La2GePN5 [Cmc2_1] | ML-r²SCAN shifted to the HSE06 gap | ideal solar cell efficiency for a 0.5 μm thick absorber with direct absorption only 6.9 %
Li2Cu(NO3)4 [P2_1/c] | ML-r²SCAN | compressional wave velocity 4.08 km/s
La2Pt6P [C2/m] | ML-r²SCAN | DOS at the Fermi level 0.382 per eV per atom
Mo6Si2P [P-62m] | ML-r²SCAN | reflectance at 650 nm 60.9 %
SrAl2O(GaO3)2 [R32], C_O center | ML-HSE06 (remark: further charges may be stable) | E_CBM - E(+/0) 2.59 eV
RbMn2Tl3F12 [P6_3mc] | ML-r²SCAN+U | T_Debye 193 K
RbYNiO3 [Cmcm] | ML-r²SCAN+U shifted to the HSE06 gap | Δn at 589 nm 0.166
Li2CN2(100) on a CaF2(111) substrate | ML-r²SCAN+rVV10 | interface dipole (ID) 0.32 eV
SrZrCu10 [P4/nmm] | ML-r²SCAN | imaginary part of the dielectric function at 633 nm 13.5
Mg8Zn16Cd7CoSe32 [P2_1] | ML-r²SCAN | compressional wave velocity 4.22 km/s
In5Cu7 [C2/m] | ML-r²SCAN | real dielectric function ε_1(633 nm) -21.1
Ca6YLu2Ag3S12 [P-1] | ML-r²SCAN+rVV10 shifted to the HSE06 gap | Δn(λ → ∞) 0.030